Estimates for ideal, clean interfaces

crystal; functional; remark; work of separation [J/m²]
CsCl-type TmTl (110) on top of orthorhombic Ir₂Si (010); ML-estimated r2SCAN+rVV10; -; 3.52
cubic BaNbO₃ (100) on top of tetragonal Cu₂S (101); ML-estimated r2SCAN+rVV10; this method failed a lab check: work of separation; 1.41
WC-type MoP (10-10) on top of B2 TiRe (111); ML-estimated r2SCAN+rVV10; -; 4.49
monoclinic MoO₂ (10-1) on top of TiSi₂ (010) [Fddd]; ML-estimated r2SCAN+rVV10; -; 2.17
tetragonal Ba₂Nb₅O₉ (001) on top of bcc Mo (110); ML-estimated r2SCAN+rVV10; -; 2.06
hexagonal Ta₃AlC₂ (0001) on top of orthorhombic BaAg₂ (011); ML-estimated r2SCAN+rVV10; -; 2.09
CuZn (110) on Li₂CO₃ (001) (zabuyelite type); ML-estimated r2SCAN+rVV10; this method failed a lab check: a work of adhesion's change between two substrates; 0.39
tetragonal SnO (001) on top of cubic KHgF₃ (110); ML-estimated r2SCAN+rVV10; -; 1.09
Ca(111) on BeO(11−20) (wurtzite structure); ML-estimated r2SCAN+rVV10; this method failed a lab check: a work of adhesion's change between two substrates; 0.58
cubic Cu₃Au (100) on top of body-centered tetragonal In (001); ML-estimated r2SCAN+rVV10; -; 2.29
P4/mmm FePt(001) on Fm-3m ZrB12(100); ML-estimated r2SCAN+rVV10; -; 4.96
spinel Co₃O₄ (111) on top of hexagonal K₃P (0001); ML-estimated r2SCAN+rVV10; -; 1.86
rock-salt NaI (100) on top of tetragonal SrO₂ (001); ML-estimated r2SCAN+rVV10; -; 0.28
rhombohedral PdCoO₂ (01-12) on top of γ-AgI (110); ML-estimated r2SCAN+rVV10; this method failed a lab check: work of separation; 0.56
cubic Li₃Sb (111) on top of rutile CoF₂ (100); ML-estimated r2SCAN+rVV10; -; 1.19
trigonal Sc₂C (0001) on top of tetragonal Ga₂AsP (001) [zincblende (100)]; ML-estimated r2SCAN+rVV10; this method failed a lab check: work of separation; 2.56